Estimates from a network trained on simulations for possibly hypothetical materials (not simulated directly).

## amorphous Al74B14Pb12 oxynitride with 35% N
ML-r2SCAN meta-GGA results
remark: a learned potential made the glass
zero-frequency dielectric constant: 10.4

## silicon-nitrogen-hydrogen glass (38 at.% Si, 50 at.% N and 12 at.% H, mass density 2.984 g cm⁻³)
ML-r2SCAN meta-GGA results
remark: a learned potential made the glass
zero-frequency dielectric constant: 8.4

## Ge0.22Si0.27As0.1Te0.41 glass
ML-r2SCAN meta-GGA results
remark: a learned potential made the glass
zero-frequency dielectric constant: 17.2

## amorphous Al49N37Lu14 oxynitride with 50% N
ML-r2SCAN meta-GGA results
remark: a learned potential made the glass
zero-frequency dielectric constant: 12.6